Properties predicted by machine learning for possibly hypothetical materials.

We ran ML-r²SCAN on the (110) surface of Ti3Ni2Pt6Cu (P4/mmm) and found that its E_vac − EF is 4.6 eV.
We ran ML-r²SCAN and r²SCAN+rVV10 on orthorhombic Sr₂OBr₂ (No. 72) and found that its εs is 9.
When the graphite–ML PdSe₂ interface is calculated with ML-r²SCAN+rVV10 with HSE06 band edges (remark: this method failed a lab check), the n-type SBH is 1.0 eV.
When amorphous germanium-arsenic-sulfur (26 at.% Ge, 34 at.% As and 40 at.% S) is calculated with ML-r²SCAN (remark: a learned potential made the glass), the static dielectric constant is 11.
We ran ML-r²SCAN on trigonal Dy₂CF₂ (No. 164) and found that its hole eff. mass is 2.6 m₀.
When a (011̄2)-oriented surface of trigonal HfRe₂C₂ (No. 164) is calculated with ML-r²SCAN, the γ_surf is 2.3 J m⁻².
When trigonal ZnZrTeO₆ (No. 149) is calculated with ML-HSE, the estimated E_gap is 4.2 eV.
When a (201̄)-oriented surface of monoclinic GeGa₂Sb₃ (No. 12) (from the bulk band edges) is calculated with ML-HSE, the valence band maximum below the vacuum level is 4.7 eV.
We ran ML-r²SCAN+rVV10 on amorphous Si₂₁.₉Mg₉Ca₈.₂O₆₀.₉ (remark: a learned potential made the glass) and found that its Young's modulus of elasticity is 79 GPa.
When amorphous Al₂₁Ti₁₅.₈O₆₃.₂ is calculated with ML-r²SCAN with HSE06's shift (remark: a learned potential made the glass; this method failed a lab check), the estimated Eg (Tauc) is 4.2 eV.
When W(110) on a ZrO2-terminated BaZrO₃(001) substrate is calculated with ML-r²SCAN+rVV10 with HSE06 band edges, the n-type SBH is 1.2 eV.
When La2O2(SO4) (C2/c) is calculated with ML-r²SCAN, the effective mass of electrons is 2.4 m₀.
We ran ML-r²SCAN+D3 on amorphous arsenic-tellurium (23 at.% As and 77 at.% Te) (remark: a learned potential made the glass) and found that its estimated band gap Eg excluding band-tail states is 0.9 eV.
We ran ML-r²SCAN+rVV10 with HSE06 band edges on an YMg(110) contact to Al₂Ge₂O₇(111̄) (remark: this method failed a lab check) and found that its n-type SBH is 0.6 eV.
When monoclinic K₂LiAsO₄ (No. 9) is calculated with ML-r²SCAN, the αV/3 at 300 K is 23 ppm/K.
When amorphous silicon-arsenic-selenium-sulfur (22 at.% Si, 39 at.% As, 19 at.% Se and 20 at.% S) is calculated with ML-r²SCAN+D3 (remark: a learned potential made the glass), the energy of formation is -0.2 eV atom⁻¹.